Learned estimates of DFT results for possibly hypothetical materials (not simulated directly):

With ML-r2SCAN+rVV10 shifted to the HSE06 gap, we obtain for C4H12N2O9SU (#12) a n$_∞$ of 1.67.
With ML-r2SCAN, we obtain for barium copper silicide (Ba$_3$Cu$_4$Si$_2$) (C2/m) an elastic stiffness C44 of 21.6 GPa.
With ML-r2SCAN, we obtain for ScFe$_3$CoSn$_3$Rh$_8$ (R3m) an unsigned degree of spin polarisation at E$_F$ of 46.3 %.
Calculations on AgBaPO$_4$ (I$\bar{4}$) with ML-r2SCAN yield a r²SCAN energy gap without spin-orbit interaction of 2.85 eV.